Task: estimate the ML-r²SCAN result for MoIr3 on an AlGaSb2(110) substrate.
Answer: interfacial energy γ 0.81 J/m^2